Estimated by a model fitted to DFT

{"compound": "α-Al2O3", "space_group": "R-3c", "system": "Zn on Al's site next to interstitial N", "method": "ML-estimated hybrid DFT (HSE06)", "Eb for neutral defects (energy cost of separating the pair) [eV]": 2.55}
{"compound": "β-SiC", "system": "carbon on the silicon site complexed with a tantalum dopant on a silicon site", "method": "ML-hybrid DFT (HSE06)", "Eb for Fermi energy at the valence band edge (energy cost of separating the pair) [eV]": 0.11}
{"compound": "diamond cubic Si", "space_group": "Fd-3m", "system": "interstitial Cl next to interstitial Fe", "method": "ML-estimated hybrid DFT (HSE06)", "Eb for neutral defects (energy cost of separating the pair) [eV]": 0.7}
{"compound": "low quartz (SiO2)", "system": "oxygen vacancy complexed with a fluorine interstitial", "method": "estimated hybrid DFT (HSE06)", "Eb for neutral defects (energy cost of separating the pair) [eV]": 3.03}
{"compound": "wurtzite GaN", "system": "beryllium dopant on a gallium site complexed with the gallium self-interstitial", "method": "ML-estimated hybrid DFT (HSE06)", "Eb for neutral defects (energy cost of separating the pair) [eV]": 5.09}
{"compound": "zinc-blende ZnSe", "space_group": "F-43m", "system": "As on Se's site next to N on Se's site", "method": "ML-predicted hybrid DFT (HSE06)", "Eb for Fermi energy at the conduction band edge (energy cost of separating the pair) [eV]": -0.2}
{"compound": "o-HfO2", "space_group": "No. 29", "system": "lanthanum dopant on a hafnium site complexed with a lutetium dopant on a hafnium site", "method": "ML-predicted hybrid DFT (HSE06)", "Eb for neutral defects (energy cost of separating the pair) [eV]": 0.73}
{"compound": "h-BN", "space_group": "No. 194", "system": "nitrogen on the boron site complexed with a nickel interstitial", "method": "ML-predicted hybrid DFT (HSE06)", "Eb for Fermi energy at the conduction band edge (energy cost of separating the pair) [eV]": 2.57}
{"compound": "β-Ga2O3", "system": "lithium dopant on a gallium site complexed with a gallium vacancy", "method": "estimated hybrid DFT (HSE06)", "Eb for neutral defects (energy cost of separating the pair) [eV]": 1.56}
{"compound": "bixbyite In2O3", "space_group": "Ia-3", "system": "C on In's site next to interstitial N", "method": "ML-hybrid DFT (HSE06)", "Eb for (C_{In}–N_{i}) (q = 0) formed from C_{In} (q = +1) + N_{i} (q = -1) (energy cost of separating the pair) [eV]": 2.52}
{"compound": "zincblende SiGe", "system": "boron dopant on a silicon site complexed with an oxygen dopant on a silicon site, alloy in an ordered configuration", "method": "surrogate hybrid DFT (HSE06)", "Eb for Fermi energy at mid-gap (energy cost of separating the pair) [eV]": 0.28}
{"compound": "antiferrodistortive SrTiO3", "system": "silver dopant on a titanium site complexed with a titanium vacancy", "method": "estimated hybrid DFT (HSE06)", "Eb for (Ag_{Ti}–V_{Ti}) (q = -5) formed from Ag_{Ti} (q = -1) + V_{Ti} (q = -4) (energy cost of separating the pair) [eV]": 0.2}
{"compound": "HfZrO4", "space_group": "No. 7", "system": "oxygen vacancy complexed with the zirconium self-interstitial, alloy in an ordered configuration", "method": "ML-hybrid DFT (HSE06)", "Eb for (V_{O}–Zr_{i}) (q = +1) formed from V_{O} (q = 0) + Zr_{i} (q = +1) (energy cost of separating the pair) [eV]": 1.47}
{"compound": "diamond (C)", "system": "substitutional oxygen complexed with the carbon self-interstitial", "method": "surrogate hybrid DFT (HSE06)", "Eb for (O_{C}–C_{i}) (q = -2) formed from O_{C} (q = -1) + C_{i} (q = -1) (energy cost of separating the pair) [eV]": 4.83}
{"compound": "wurtzite ZnO", "space_group": "P63mc", "system": "Ag on Zn's site next to Mn on Zn's site", "method": "ML-estimated hybrid DFT (HSE06)", "Eb for (Ag_{Zn}–Mn_{Zn}) (q = -1) formed from Ag_{Zn} (q = -1) + Mn_{Zn} (q = 0) (energy cost of separating the pair) [eV]": 0.14}
{"compound": "monoclinic ZrO2", "space_group": "P21/c", "system": "Ba on Zr's site next to Hf on Zr's site", "method": "ML-hybrid DFT (HSE06)", "Eb for (Ba_{Zr}–Hf_{Zr}) (q = +2) formed from Ba_{Zr} (q = +2) + Hf_{Zr} (q = 0) (energy cost of separating the pair) [eV]": -0.06}
{"compound": "alpha-quartz GeO2", "system": "tellurium dopant on an oxygen site complexed with a tellurium dopant on an oxygen site", "method": "ML-predicted hybrid DFT (HSE06)", "Eb for (Te_{O}–Te_{O}) (q = 0) formed from Te_{O} (q = 0) + Te_{O} (q = 0) (energy cost of separating the pair) [eV]": 0.47}
{"compound": "cubic Y2O3", "space_group": "Ia-3", "system": "Ca on Y's site next to Li on Y's site", "method": "estimated hybrid DFT (HSE06)", "Eb for (Ca_{Y}–Li_{Y}) (q = -3) formed from Ca_{Y} (q = -1) + Li_{Y} (q = -2) (energy cost of separating the pair) [eV]": -0.39}
{"compound": "InGaZnO4", "space_group": "P2/m", "system": "Cd on Zn's site next to Mg on Zn's site, an ordered alloy", "method": "surrogate hybrid DFT (HSE06)", "Eb for Fermi energy at the conduction band edge (energy cost of separating the pair) [eV]": 0.04}
{"compound": "zircon-type HfSiO4", "system": "arsenic dopant on an oxygen site complexed with a sulfur dopant on an oxygen site", "method": "estimated hybrid DFT (HSE06)", "Eb for Fermi energy at the valence band edge (energy cost of separating the pair) [eV]": -2.85}
{"compound": "zinc-blende ZnS", "space_group": "F-43m", "system": "C on S's site next to a vacancy of S", "method": "surrogate hybrid DFT (HSE06)", "Eb for neutral defects (energy cost of separating the pair) [eV]": 2.42}
{"compound": "Cu2O", "space_group": "Pn-3m", "system": "Cl on O's site next to Sn on Cu's site", "method": "ML-predicted hybrid DFT (HSE06)", "Eb for Fermi energy at mid-gap (energy cost of separating the pair) [eV]": 0.38}
{"compound": "wurtzite AlN", "space_group": "P63mc", "system": "Se on N's site next to Zr on Al's site", "method": "ML-estimated hybrid DFT (HSE06)", "Eb for Fermi energy at mid-gap (energy cost of separating the pair) [eV]": -0.62}
{"compound": "β-Si3N4", "space_group": "P63/m", "system": "Fe on Si's site next to interstitial Cr", "method": "ML-hybrid DFT (HSE06)", "Eb for (Fe_{Si}–Cr_{i}) (q = +1) formed from Fe_{Si} (q = -1) + Cr_{i} (q = +2) (energy cost of separating the pair) [eV]": 2.31}